Estimated by a model fitted to DFT

{"formula": "crystalline InGaZnO4, with Ga and Zn ordered in rows", "case": "nearest-neighbour pair of the S_O substitutional defect and the Na_Ga substitutional defect", "xc": "ML-HSE06", "remark": "shallow levels aren't counted", "0/-2 ionization level above the VBM [eV]": 2.04}
{"formula": "alpha-quartz SiO2", "sg": "P3221", "case": "B on Si's site next to a vacancy of Si", "xc": "ML-predicted HSE06", "binding energy evaluated at the valence band's top [eV]": 2.02}
{"formula": "bixbyite In2O3", "case": "Cr_i interstitial beside a fluorine atom occupying an oxygen site", "xc": "estimated HSE06", "energy gain upon F_O(+1) + Cr_i(0) → F_O–Cr_i(+1) [eV]": 0.12}
{"formula": "α-quartz GeO2", "sg": "P3121", "case": "substitutional Mn on the Ge sublattice beside substitutional Cl on the O sublattice", "xc": "ML-predicted HSE06", "pair binding energy (Cl_O(+1) + Mn_Ge(0) → Cl_O–Mn_Ge(+1)) [eV]": 0.44}
{"formula": "alpha-SnO", "sg": "P4/nmm", "case": "complex of a hafnium atom occupying a tin site and a Li_Sn substitution", "xc": "estimated HSE06", "equilibrium binding energy at mid-gap [eV]": 0.04}
{"formula": "4H-SiC", "sg": "P63mc", "case": "Be in place of one Si atom paired with Ta in place of one C atom", "xc": "ML-HSE06", "remark": "shallow levels aren't counted", "thermodynamic +2/+1 level above the valence band [eV]": 0.24}
{"formula": "alpha-Al2O3", "sg": "R-3c", "case": "one Na atom in place of a host Al atom and Zn substituting for Al on neighbouring sites", "xc": "estimated HSE06", "complex binding energy for total charge +2 [eV]": 0.37}
{"formula": "β-Ga2O3", "case": "Be_Ga-O_Ga complex", "xc": "ML-HSE06", "defect-pair binding energy for Be_Ga(-1) + O_Ga(0) → Be_Ga–O_Ga(-1) [eV]": 0.51}
{"formula": "anatase TiO2", "case": "Al on Ti's site next to In on Ti's site", "xc": "ML-HSE06", "binding energy (positive if they attract) (Al_Ti(0) + In_Ti(0) → Al_Ti–In_Ti(0)) [eV]": 0.7}
{"formula": "m-hafnium oxide", "case": "substitutional sodium on the hafnium site adjacent to a vanadium interstitial", "xc": "ML-predicted HSE", "binding energy (EF at midgap, positive if bound) [eV]": 2.86}
{"formula": "cubic BN", "case": "C on B's site next to interstitial Mn", "xc": "ML-predicted HSE06", "binding energy (positive if they attract) (C_B(+1) + Mn_i(0) → C_B–Mn_i(+1)) [eV]": 1.28}
{"formula": "ceria (CeO2)", "sg": "Fm-3m", "case": "nearest-neighbour pair of the Ga_Ce substitutional defect and the Cl_i defect", "xc": "estimated HSE06", "remark": "shallow levels aren't counted", "E(-1/-2) − E_VBM [eV]": 2.86}
{"formula": "SiGe, ordered as zinc blende (the real alloy is random)", "case": "Ag on Ge's site next to interstitial H", "xc": "ML-HSE06", "energy gain upon Ag_Ge(-1) + H_i(+1) → Ag_Ge–H_i(0) [eV]": 1.14}
{"formula": "ZrO2", "sg": "P21/c", "case": "Co_i(+1), monoclinic", "xc": "ML-predicted r2SCAN", "long-range migration barrier [eV]": 2.88}
{"formula": "wurtzite GaN", "case": "single Cu interstitial as a nearest neighbour of one F atom in an interstitial position", "xc": "ML-estimated HSE06", "remark": "shallow levels aren't counted", "+2/+1 transition level relative to the CBM (downward) [eV]": 3.09}
{"formula": "bulk 2H-MoS2", "case": "complex of Zr on the Mo site and a V_Mo vacancy", "xc": "ML-HSE06", "E_B (neutral) [eV]": 1.1}
{"formula": "C", "sg": "Fd-3m", "case": "migration of interstitial Hf, diamond-cubic, charge +2", "xc": "ML-HSE06", "diffusion barrier [eV]": 3.37}
{"formula": "silicon", "case": "Cr atom at an interstitial site next to interstitial Fe", "xc": "estimated HSE06", "remark": "shallow levels aren't counted", "location of ε(+2/+1) above the valence band edge [eV]": 0.43}